Machine-learning estimates, not calculations

Formula & Method & Remark & Ideal work of separation [J/m2] \\
\hline
FePt(100) [P4/mmm] covered by Pd20Te7(11-20) [R-3] & ML-estimated r2SCAN+rVV10 & - & 3.22 \\
Imm2 Cu2SnTe3(121) on I4/mcm Ta5Ge3(110) & ML-estimated r2SCAN+rVV10 & - & 2.48 \\
P6/mmm SrAg5(0001) on Cmcm Ca3VN3(010) & ML-estimated r2SCAN+rVV10 & this method failed a lab check: work of separation & 1 \\
CaAg(010) [Cmcm] covered by Hf3Si2(111) [P4/mbm] & ML-estimated r2SCAN+rVV10 & - & 1.8 \\
P63/mmc AuSn(0001) on P63/mmc Os(0001) & ML-estimated r2SCAN+rVV10 & - & 3.13 \\
ThIr5(11-21) [P6/mmm] covered by ZrTe3(001) [P21/m] & ML-estimated r2SCAN+rVV10 & - & 2.18 \\
BaSnF6(11-20) [R-3] covered by Ir4Si5(10-1) [P21/m] & ML-estimated r2SCAN+rVV10 & this method failed a lab check: work of separation & 0.51 \\
Ce(001) on SrVO3(110) (cubic perovskite structure) & ML-estimated r2SCAN+rVV10 & this method has passed no lab check, and failed one on pairs that react & 2.75 \\
CaMoO4(001) [I41/a] covered by CaHBr(001) [P4/nmm] & ML-estimated r2SCAN+rVV10 & - & 0.43 \\
Hf2Ge(101) [I4/mcm] covered by TaNi3(010) [Pmmn] & ML-estimated r2SCAN+rVV10 & - & 4.32 \\
CuInS2(110) [I-42d] covered by BeTe(110) [F-43m] & ML-estimated r2SCAN+rVV10 & - & 1.33 \\
BaS3(100) [P-421m] covered by Nb2B3(010) [Cmcm] & ML-estimated r2SCAN+rVV10 & this method failed a lab check: work of separation & 2.9 \\
TaB(010) [Cmcm] covered by W(110) [Im-3m] & ML-estimated r2SCAN+rVV10 & - & 6.37 \\
CaSnO3(010) [Pnma] covered by VNi3(001) [I4/mmm] & ML-estimated r2SCAN+rVV10 & this method failed a lab check: work of separation & 3.43 \\
MoSi2(001) [I4/mmm] covered by BaPd(010) [Cmcm] & ML-estimated r2SCAN+rVV10 & - & 1.58 \\
Pm-3n Nb3Au(100) on Pna21 ZnSiN2(010) & ML-estimated r2SCAN+rVV10 & this method failed a lab check: work of separation & 3.37 \\
Pd(001)/NiSi(210) & ML-estimated r2SCAN+rVV10 & this method has passed no lab check, and failed one on pairs that react & 4 \\
CaPtF6(01-12) [R-3] covered by Ni(100) [Fm-3m] & ML-estimated r2SCAN+rVV10 & this method failed a lab check: work of separation & 1.03 \\
Fm-3m LaS(100) on P42/mnm SnO2(110) & ML-estimated r2SCAN+rVV10 & this method failed a lab check: work of separation & 2.39 \\
Sc2O2S(0001) [P63/mmc] covered by RuAl(100) [Pm-3m] & ML-estimated r2SCAN+rVV10 & this method failed a lab check: work of separation & 2 \\
V2MoO8(010) [Cmm2] covered by Na3Sb(10-10) [P63/mmc] & ML-estimated r2SCAN+rVV10 & - & 1.34 \\
LaZn5(10-10) [P6/mmm] covered by TaN(10-10) [P-62m] & ML-estimated r2SCAN+rVV10 & - & 3.71 \\
LaLuO3(001) [Pnma] covered by Pd7Se4(010) [P21212] & ML-estimated r2SCAN+rVV10 & this method failed a lab check: work of separation & 1.25 \\
TaNi2(001) [I4/mmm] covered by Nb4AlC3(0001) [P63/mmc] & ML-estimated r2SCAN+rVV10 & - & 4.82 \\